{"compound": "Ba2MgIrO6", "space_group": "P-3m1", "system": "(10-10) surface", "method": "ML-r2SCAN", "E_surf [J/m^2]": 0.94}
{"compound": "orthorhombic SrTb2S4", "space_group": "No. 62", "system": "temperature: 300", "method": "ML-r2SCAN", "κL (avg., isotopically pure, 300 K, r2SCAN-BTE) [W/m·K]": 2.22}
{"compound": "Fm-3m Ba2MgWO6(100) on P63/mmc WSe2(0001), fit 2", "method": "ML-r2SCAN+rVV10 with HSE06 band edges", "valence-band offset (film minus the substrate) [eV]": -1.22}
{"compound": "P2_13 cobalt monosilicide (100)/F-43m aluminum antimonide (100) interface", "method": "ML-r2SCAN+rVV10 with HSE06 band edges", "remark": "this method failed a lab check", "n-type barrier height [eV]": 1.13}
{"compound": "interface of InGaAs (31.25% In) with AlGaAs (6.25% Al) on a (001) InP substrate", "method": "ML-HSE06 + spin-orbit coupling", "remark": "this method failed a lab check", "valence-band offset (first layer minus the second layer) [eV]": -0.06}
{"compound": "amorphous Ge55Ni45 at 2.157 g/cm³", "method": "ML-r2SCAN+rVV10", "remark": "a learned potential made the glass", "modulus of elasticity [GPa]": 95}
{"compound": "monoclinic NbTeSe4(100) surface", "space_group": "No. 15", "method": "ML-r2SCAN+rVV10", "WF [eV]": 4.95}
{"compound": "orthorhombic Sc21Ti3Al7GaN8(130) surface", "space_group": "No. 63", "method": "ML-r2SCAN", "ΔE_H* (r2SCAN) [eV]": -1.32}
{"compound": "orthorhombic VW4(011) surface", "space_group": "No. 59", "method": "ML-r2SCAN", "WF [eV]": 4.07}
{"compound": "MgNiSe2", "space_group": "P-4m2", "method": "ML-r2SCAN", "estimated band gap [eV]": 0.44}
{"compound": "R-3m yttrium oxyfluoride (0001) deposited on P4_2/mnm magnesium fluoride (110)", "method": "ML-r2SCAN+rVV10", "remark": "this method failed a lab check", "ideal work of separation [J/m^2]": 0.73}
{"compound": "Na2CaNpSe4", "space_group": "P2/m", "method": "ML-HSE06", "estimated band gap [eV]": 1.96}
{"compound": "orthorhombic MgAl3As3Te", "space_group": "No. 26", "system": "platinum atom occupying a tellurium lattice site (Pt_Te), under the most favorable growth conditions for the defect", "method": "ML-r2SCAN with HSE06 band edges", "remark": "further charges may be stable", "ΔHf (EF = E_VBM + Eg/2) [eV]": 2.28}
{"compound": "As-Ge-Se-S glass (29 at.% Ge, 29 at.% Se and 6 at.% S, balance As)", "method": "ML-r2SCAN with HSE06's shift", "remark": "a learned potential made the glass; this method failed a lab check", "estimated Tauc band gap [eV]": 1.00}
{"compound": "Cmcm titanium disilicide (010)/C2/c Bi2Se3O10(110) interface", "method": "ML-r2SCAN+rVV10 with HSE06 band edges", "remark": "this method failed a lab check", "n-type barrier height [eV]": 1.32}
{"compound": "film of vanadium aluminum carbide on aluminum nitride (0001)", "method": "ML-r2SCAN", "interface energy [J/m^2]": 1.77}
{"compound": "monoclinic Sc5PS5", "space_group": "No. 12", "method": "ML-HSE06", "estimated band gap [eV]": 0.00}
{"compound": "tetragonal CaNbHf6(211) surface", "space_group": "No. 123", "method": "ML-r2SCAN", "WF [eV]": 3.34}
{"compound": "tetragonal Sn2In8O7", "space_group": "No. 123", "method": "ML-r2SCAN", "E_f [eV per atom]": -1.15}
{"compound": "Pm-3m nickel monoaluminide (110)/P-43m copper vanadium selenide (110) interface", "method": "ML-r2SCAN+rVV10 with HSE06 band edges", "remark": "this method failed a lab check", "n-type barrier height [eV]": 0.71}
{"compound": "trigonal CaMg2Bi2", "space_group": "No. 164", "system": "neodymium atom occupying a magnesium lattice site (Nd_Mg)", "method": "ML-r2SCAN+rVV10 with HSE06 band edges", "remark": "further charges may be stable; 4f levels left out", "(+1/0) charge transition level above the VBM [eV]": 0.88}
{"compound": "NbPd3 on H-terminated diamond(110)", "method": "ML-r2SCAN with HSE06 band edges", "remark": "this method failed a lab check", "n-type barrier height [eV]": 4.87}
{"compound": "rhombohedral Nb2Al3Mo", "space_group": "No. 160", "method": "ML-r2SCAN", "E_f [eV per atom]": -0.33}
{"compound": "Y3Ag3Zn8", "space_group": "Immm", "method": "ML-r2SCAN", "estimated band gap [eV]": 0.00}